Every entry in this file is a machine-learned estimate of what the listed functional would return, not a calculated or measured result. Some random noise has been added.

The stepwise interstitial binding energy obtained with surrogate HSE06 for an interstitial C atom trapped by the vacancy-centred S4V cluster in Ge (remark: all defects neutral) is 1.3 eV.
Next is a vacancy with three N on neighbouring lattice sites in Si with one Nb atom in an interstitial position attached, where surrogate HSE06 puts the incremental binding energy (separate cluster and interstitial minus the combined complex, all neutral) at 2.0 eV.
For the pair binding energy of the nearest-neighbour configuration of the Hf_i defect and Cd at a site normally held by Ge in SiGe, ordered as zinc blende (the real alloy is random) (remark: all defects neutral), surrogate HSE06 yields about 2.0 eV.
Next is one F atom in an interstitial position trapped by a monovacancy with four Sn substituted in its first shell in germanium (remark: all defects neutral), where surrogate HSE06 puts the stepwise interstitial binding energy at 1.6 eV.
The surrogate HSE06 result for the binding energy of the added interstitial of C at an interstitial site held at the vacancy-dopant cluster Si4V in germanium (remark: all defects neutral) is 5.6 eV.
For the dopant-decorated vacancy BiV in germanium with Cr at an interstitial site attached, the attachment energy (one extra neutral interstitial joining a neutral cluster, positive if bound) expected from surrogate HSE06 is 2.5 eV.
For a single Mg atom replacing Ge adjacent to the Na_Ge substitutional defect in SiGe, ordered as zinc blende (the real alloy is random) (remark: all defects neutral), surrogate HSE06 gives the pair binding energy as 1.2 eV.
For the Sc_Si substitutional defect directly beside Nb on the Si sublattice in silicon, the pair binding energy (energy of the isolated neutral defects minus that of the neutral pair) at the surrogate HSE06 level of theory is 3.4 eV.
Going by surrogate HSE06, the binding energy (separated minus paired, all defects neutral) for one Au atom in an interstitial position as a nearest neighbour of interstitial Ag in germanium should be 1.53 eV.
Checked the surrogate HSE06 interstitial detachment energy (cost of moving the added interstitial far from the cluster, all species neutral) for an interstitial vanadium atom trapped by a vacancy decorated with two In on adjacent substitutional sites in silicon and got 1.92 eV.
